Estimates from a network trained on simulations for known or invented materials

Task: estimate the ML-r²SCAN+rVV10 result for a-Nb–Y–O (25.8 at.% Nb, 3.9 at.% Y and 70.3 at.% O) (remark: a learned potential made the glass).
Answer: mass density (ρ) 4.40 g/cm^3

Q: What does ML-DD-RSH-CAM give for molybdenum-site niobium in BaMoO4 (space group #88) (remark: further charges may be stable)?
A: The (0/-) charge transition level above the VBM is 3.06 eV.

Task: estimate the ML-r2SCAN result for Tb4CoHf (space group #216).
Answer: modulus of elasticity in shear 25.6 GPa

Task: estimate the ML-r²SCAN+U result for MnSb2O4 (space group #107).
Answer: predicted bandgap 1.67 eV

Task: estimate the ML-HSE06 result for a-Sc–Si–Al–Ta–O (14.7 at.% Sc, 13.9 at.% Si, 6.6 at.% Al, 1.5 at.% Ta and 63.4 at.% O) (remark: a learned potential made the glass).
Answer: predicted gap with tail states 5.46 eV

Task: estimate the ML-r²SCAN with HSE06's shift result for a-AlSbTe (atomic ratio Al:Sb:Te = 10:9:81) (remark: a learned potential made the glass; this method failed a lab check).
Answer: predicted Tauc-plot optical bandgap 0.63 eV

Task: estimate the ML-r²SCAN+rVV10 result for AlVS4 (space group I222).
Answer: modulus of elasticity in shear 8.6 GPa

Q: What does ML-r²SCAN+rVV10 with HSE06 band edges give for the Ru(11-20)/1L ZrSe3 contact (remark: this method failed a lab check)?
A: The Schottky barrier Φn is 0.18 eV.